- Nb₂NSe₂ (space group R3̄m): ML-r2SCAN+rVV10 highest phonon frequency 619 cm-1
- GdMgIrO₆ (space group P2₁): ML-r2SCAN highest phonon frequency 783 cm-1
- BaS3BrF25 (space group P4/nmm): ML-r2SCAN+rVV10 highest phonon frequency 964 cm-1
- Na₇LiLa₁₆As₈O₄₈ (space group R3̄m): ML-r2SCAN highest phonon frequency 803 cm-1